Estimated by a model fitted to DFT

Compound & Method & Remark & Work of separation [J/m²] \\
\hline
trigonal CaMg2Bi2(0001) with a B2 PrMg(100) overlayer & surrogate r2SCAN+rVV10 & this method failed a lab check: work of separation & 1.32 \\
hexagonal TlInS2(0001) with a trigonal MgBr2(0001) overlayer & surrogate r2SCAN+rVV10 & - & 0.18 \\
tetragonal CuInS2(110) with a monoclinic HfSe3(001) overlayer & surrogate r2SCAN+rVV10 & - & 0.42 \\
Ag(001) on top of ZnWO4(010) & surrogate r2SCAN+rVV10 & this method failed a lab check: a work of adhesion's change between two substrates & 0.69 \\
kesterite Cu2ZnSnS4(100) with a Heusler Co2FeSi(100) overlayer & surrogate r2SCAN+rVV10 & this method failed a lab check: work of separation & 2.45 \\
fcc Co(110) with an orthorhombic BaAg2(011) overlayer & surrogate r2SCAN+rVV10 & - & 1.93 \\
P63/mmc Ti(10-11) on Pnma SrCaSn(100) & surrogate r2SCAN+rVV10 & this method failed a lab check: work of separation & 1.46 \\
zinc-blende AlSb(100) with a cubic LaRh2(100) overlayer & surrogate r2SCAN+rVV10 & this method failed a lab check: work of separation & 2.72 \\